Estimates for ideal, clean interfaces

[ML-r2SCAN+rVV10] cubic ScNiBi(100)/tetragonal GeO2(100): work of separation = 1.7 J/m^2
[ML-r2SCAN+rVV10] Ta2C(01−12) with a Ce(111) overlayer (remark: this method has passed no lab check, and failed one on pairs that react): work of separation = 3.3 J/m^2
[ML-r2SCAN+rVV10] P42/nmc Nb4O5(101) on R-3m KErS2(0001) (remark: this method failed a lab check: work of separation): work of separation = 0.9 J/m^2
[ML-r2SCAN+rVV10] Fm-3m Al(100) on Pnma CaSnO3(010) (remark: this method failed a lab check: work of separation): work of separation = 2.5 J/m^2
[ML-r2SCAN+rVV10] WC-type ZrTe(11-20)/hexagonal CuScO2(10-10) (remark: this method failed a lab check: work of separation): work of separation = 1.1 J/m^2
[ML-r2SCAN+rVV10] tetragonal V3B2(201)/orthorhombic Sc2Te3(001) (remark: this method failed a lab check: work of separation): work of separation = 1.8 J/m^2
[ML-r2SCAN+rVV10] Pmn21 Ag3PSe4(110) on Fm-3m RbBr(100): work of separation = 0.2 J/m^2
[ML-r2SCAN+rVV10] tetragonal MoSi2(101)/rhombohedral RbPrSe2(0001) (remark: this method failed a lab check: work of separation): work of separation = 0.4 J/m^2
[ML-r2SCAN+rVV10] CrB-type NiB(110)/cubic ZnSe(100) (remark: this method failed a lab check: work of separation): work of separation = 1.4 J/m^2
[ML-r2SCAN+rVV10] CoSi2(110) with a Ga(010) overlayer (remark: this method has passed no lab check, and failed one on pairs that react): work of separation = 2.4 J/m^2
[ML-r2SCAN+rVV10] Fd-3m C(111) on P-3m1 Mg3Sb2(10-11): work of separation = 1.8 J/m^2
[ML-r2SCAN+rVV10] I4/mcm Co2B(101) on I222 Ag2BaSnS4(010) (remark: this method failed a lab check: work of separation): work of separation = 1.6 J/m^2
[ML-r2SCAN+rVV10] P6/mmm FeSn(10-10) on P42/ncm AuI(001) (remark: this method failed a lab check: work of separation): work of separation = 0.5 J/m^2
[ML-r2SCAN+rVV10] I-42d CuGaSe2(101) on Cmc21 Ag2GeS3(010): work of separation = 0.6 J/m^2
[ML-r2SCAN+rVV10] tetragonal TiSb2(110)/fcc Ni(110): work of separation = 3.1 J/m^2
[ML-r2SCAN+rVV10] tetragonal BaTiO3(210)/GaSe(0001) (P6_3/mmc): work of separation = 0.3 J/m^2
[ML-r2SCAN+rVV10] tetragonal LaOF(100)/trirutile Bi2MgO6(110): work of separation = 1.3 J/m^2
[ML-r2SCAN+rVV10] L12 ThRh3(111)/orthorhombic SrZnO2(001) (remark: this method failed a lab check: work of separation): work of separation = 1.9 J/m^2
[ML-r2SCAN+rVV10] Cmcm TaB(001) on Immm Nb3B4(101): work of separation = 4.7 J/m^2
[ML-r2SCAN+rVV10] cubic ErSb(100)/cubic LuPd(100): work of separation = 2 J/m^2
[ML-r2SCAN+rVV10] tetragonal Hf2Ge(112)/hexagonal HfB2(0001): work of separation = 5 J/m^2
[ML-r2SCAN+rVV10] Fddd Ag2SO4(111) on P4/nmm BiOI(001): work of separation = 0.4 J/m^2
[ML-r2SCAN+rVV10] Fddd Sc2Se3(001) on Fm-3m CaF2(110): work of separation = 0.8 J/m^2
[ML-r2SCAN+rVV10] tetragonal Ta5Si3(110)/cubic LaPb3(110): work of separation = 2.4 J/m^2